Estimated by a model fitted to DFT

surrogate r2SCAN+rVV10 run on Imm2 Cu2GeTe3(101) on P63/mmc Sc2O2S(0001) (remark: this method failed a lab check: work of separation) finished: ideal work of separation = 0.55 J m⁻²
surrogate r2SCAN+rVV10 run on film of tetragonal PrOI(001) on tetragonal AlInP₂(112) [zincblende (110)] finished: ideal work of separation = 0.22 J m⁻²
surrogate r2SCAN+rVV10 run on Li(110)–MoN-terminated MoN(11−20) (δ-MoN type) interface (remark: this method has passed no lab check, and failed one on pairs that react) finished: ideal work of separation = 2.4 J m⁻²
surrogate r2SCAN+rVV10 run on film of hcp Tl(10-10) on tetragonal Sn(100) finished: ideal work of separation = 0.87 J m⁻²
surrogate r2SCAN+rVV10 run on Pm-3m NdZn(110) on Fm-3m KCl(110) (remark: this method failed a lab check: work of separation) finished: ideal work of separation = 0.52 J m⁻²
surrogate r2SCAN+rVV10 run on film of trigonal AgScSe₂(10-12) on cubic NaCl(100) finished: ideal work of separation = 0.44 J m⁻²
surrogate r2SCAN+rVV10 run on film of cubic PmPo(100) on 413 MAX phase AlTi₄N₃(0001) finished: ideal work of separation = 2.36 J m⁻²
surrogate r2SCAN+rVV10 run on Pm-3m NdCd(111) on Pm-3m YbIn(110) finished: ideal work of separation = 1.82 J m⁻²
surrogate r2SCAN+rVV10 run on Pm-3m HfRu(110) on Im-3m Ta(110) finished: ideal work of separation = 5.46 J m⁻²
surrogate r2SCAN+rVV10 run on film of NaCl-type ErAs(100) on orthorhombic PdSe₂(001) (remark: this method failed a lab check: work of separation) finished: ideal work of separation = 0.87 J m⁻²
surrogate r2SCAN+rVV10 run on film of orthorhombic ScSi(010) on tetragonal MgF₂(110) (remark: this method failed a lab check: work of separation) finished: ideal work of separation = 0.58 J m⁻²
surrogate r2SCAN+rVV10 run on film of orthorhombic InS(010) on rhombohedral NdAlO₃(10-11) finished: ideal work of separation = 0.76 J m⁻²
surrogate r2SCAN+rVV10 run on Pnma TiSi(210) on P63/mmc Co(10-10) finished: ideal work of separation = 3.73 J m⁻²
surrogate r2SCAN+rVV10 run on film of orthorhombic RuSb₂(010) on SiC(100) [F-43m] finished: ideal work of separation = 2.86 J m⁻²
surrogate r2SCAN+rVV10 run on Sn(100)–NbSi₂(11−21) (C40 type) interface (remark: this method has passed no lab check, and failed one on pairs that react) finished: ideal work of separation = 1.76 J m⁻²
surrogate r2SCAN+rVV10 run on film of α-Al(100) on B20 PdGa(100) finished: ideal work of separation = 2.16 J m⁻²